Sr7Zr4Ge2O19 [C2/c, #15], at 300 K / ML-r2SCAN / frequency at which the normalised accumulated lattice thermal conductivity reaches 50%: 76 cm⁻¹
BaP2O6 [P63/mcm], at 300 K / ML-r2SCAN / frequency at which the normalised accumulated lattice thermal conductivity reaches 50%: 95 cm⁻¹
LaAlCO [P63mc], at 300 K / ML-r2SCAN / frequency at which the normalised accumulated lattice thermal conductivity reaches 50%: 71 cm⁻¹
GaCaAsO [R-3m, #166], at 300 K / ML-r2SCAN / frequency at which the normalised accumulated lattice thermal conductivity reaches 50%: 63 cm⁻¹
CuNiP4O12 [C2/c, #15], at 300 K / ML-r2SCAN / frequency at which the normalised accumulated lattice thermal conductivity reaches 50%: 56 cm⁻¹
K4FeTe3 [Pc, #7], at 300 K / ML-r2SCAN+rVV10 / frequency at which the normalised accumulated lattice thermal conductivity reaches 50%: 23 cm⁻¹
InCoAs2 [P-4m2, #115], at 300 K / ML-r2SCAN+rVV10 / frequency at which the normalised accumulated lattice thermal conductivity reaches 50%: 50 cm⁻¹
CdLaAgTe2Se [Cmcm, #63], at 300 K / ML-r2SCAN+rVV10 / frequency at which the normalised accumulated lattice thermal conductivity reaches 50%: 25 cm⁻¹
Rb2MoCl6 [R-3m, #166], at 300 K / ML-r2SCAN+U / frequency at which the normalised accumulated lattice thermal conductivity reaches 50%: 31 cm⁻¹
Ca4GeTe5 [I4], at 300 K / ML-r2SCAN+rVV10 / frequency at which the normalised accumulated lattice thermal conductivity reaches 50%: 39 cm⁻¹
LiLaSiS4 [P2_1, #4], at 300 K / ML-r2SCAN+rVV10 / frequency at which the normalised accumulated lattice thermal conductivity reaches 50%: 36 cm⁻¹
LaMgAsSe [P4/nmm, #129], at 300 K / ML-r2SCAN / frequency at which the normalised accumulated lattice thermal conductivity reaches 50%: 63 cm⁻¹
La3CoO6 [P2/m], at 300 K / ML-r2SCAN / frequency at which the normalised accumulated lattice thermal conductivity reaches 50%: 49 cm⁻¹
NbON [P1], at 300 K / ML-r2SCAN / frequency at which the normalised accumulated lattice thermal conductivity reaches 50%: 92 cm⁻¹
As6Pb3Se8S4 [P2_1/c, #14], at 300 K / ML-r2SCAN / frequency at which the normalised accumulated lattice thermal conductivity reaches 50%: 20 cm⁻¹
MoSnP3O11 [R-3c, #167], at 300 K / ML-r2SCAN+U / frequency at which the normalised accumulated lattice thermal conductivity reaches 50%: 45 cm⁻¹